Output of a DFT surrogate for known or invented materials (not simulated directly)

| compound | space group | functional | remark | result |
|---|---|---|---|---|
| Co₂PdGe₂(112̄0) surface | P3̄m1 | ML-RPBE | - | adsorption energy of OOH by RPBE 3.3 eV |
| P42/nmc Nb4O5(100) on I41/a CaZnF4(112) | - | ML-r2SCAN+rVV10 with HSE06 band edges | this method failed a lab check | electron barrier 1.5 eV |